Estimates for ideal, clean interfaces

ML-predicted r²SCAN+rVV10 run on Rh2P(111)/Ni3Si(110) finished: work of separation = 4.21 J/m²
ML-predicted r²SCAN+rVV10 run on SrCuAs(10-10)/Ca2PI(10-14) finished: work of separation = 1 J/m²
ML-predicted r²SCAN+rVV10 run on R-3m LaCuO2(01-12) on P42/mnm GeO2(100) finished: work of separation = 0.57 J/m²
ML-predicted r²SCAN+rVV10 run on TeO2(101)/NiF2(100) finished: work of separation = 0.55 J/m²
ML-predicted r²SCAN+rVV10 run on MgPd(111)/NaI(100) (remark: this method failed a lab check: work of separation) finished: work of separation = 0.65 J/m²
ML-predicted r²SCAN+rVV10 run on Ir3Si(001)/TbZn(100) finished: work of separation = 5.03 J/m²
ML-predicted r²SCAN+rVV10 run on Rh(111)/ZrRh3(110) finished: work of separation = 4.41 J/m²
ML-predicted r²SCAN+rVV10 run on ZrTe(11-20)/LaSn3(111) finished: work of separation = 1.19 J/m²
ML-predicted r²SCAN+rVV10 run on Hf3Al3C5(0001)/LaGa2(0001) finished: work of separation = 2.62 J/m²
ML-predicted r²SCAN+rVV10 run on hexagonal C(0001)/IrSi(101) finished: work of separation = 0.36 J/m²
ML-predicted r²SCAN+rVV10 run on Pnma TiB(101) on P63/mmc Co(10-10) finished: work of separation = 4.24 J/m²
ML-predicted r²SCAN+rVV10 run on Mo2C(101)/ZnTe(110) (remark: this method failed a lab check: work of separation) finished: work of separation = 1.86 J/m²